Machine-learning estimates, not calculations

{"formula": "Hf(0001) bonded to CaTiO3(001)", "xc": "ML-predicted r2SCAN+rVV10", "remark": "this method failed a lab check: a work of adhesion's change between two substrates", "interface separation energy [J/m2]": 2.5}
{"formula": "monoclinic Co2Al9(001)/orthorhombic SiSe2(010) interface", "xc": "ML-predicted r2SCAN+rVV10", "remark": "this method failed a lab check: work of separation", "work of separation per unit area [J/m2]": 0.7}
{"formula": "cubic ThN(100)/hexagonal AuSn(0001) interface", "xc": "ML-predicted r2SCAN+rVV10", "work of separation per unit area [J/m2]": 2.3}
{"formula": "tetragonal InGaSb2(001) [zincblende (100)]/orthorhombic ZnCl2(010) interface", "xc": "ML-predicted r2SCAN+rVV10", "work of separation per unit area [J/m2]": 0.7}
{"formula": "Fd-3m YIr2(100) on Pm-3m ThTe(110)", "xc": "ML-predicted r2SCAN+rVV10", "work of separation per unit area [J/m2]": 3.1}
{"formula": "body-centered cubic Ag3PO4(100)/TiO2(112) [I41/amd] interface", "xc": "ML-predicted r2SCAN+rVV10", "work of separation per unit area [J/m2]": 0.9}
{"formula": "monoclinic MoO2(10-1)/γ-Mg2GeO4(111) interface", "xc": "ML-predicted r2SCAN+rVV10", "remark": "this method failed a lab check: work of separation", "work of separation per unit area [J/m2]": 3.4}
{"formula": "tetragonal CoPt(001)/CsCl-type ErMg(100) interface", "xc": "ML-predicted r2SCAN+rVV10", "work of separation per unit area [J/m2]": 4.4}